Surrogate-model predictions

| Formula | Theory | Remark | Separation work [J/m2] |
|---|---|---|---|
| TbMg(110) covered by Fe2B(211) | ML-r²SCAN+rVV10 | - | 2.78 |
| CuScS2(11-20) covered by TaB2(10-12) | ML-r²SCAN+rVV10 | this method failed a lab check: work of separation | 2.64 |
| Pna21 BeSiN2(100) on R-3 CaSnO3(0001) | ML-r²SCAN+rVV10 | - | 2.17 |
| cubic LaAlO3(110) covered by Sc4C3(110) | ML-r²SCAN+rVV10 | - | 1.76 |
| LaGa2(10-11) covered by TiTc(100) | ML-r²SCAN+rVV10 | - | 3.32 |
| TiN(100) covered by TiSe2(0001) | ML-r²SCAN+rVV10 | - | 1.19 |
| MoGe2(001) covered by CuTe(001) | ML-r²SCAN+rVV10 | - | 1.08 |
| Cs2P3(001) covered by NaF(100) | ML-r²SCAN+rVV10 | - | 0.16 |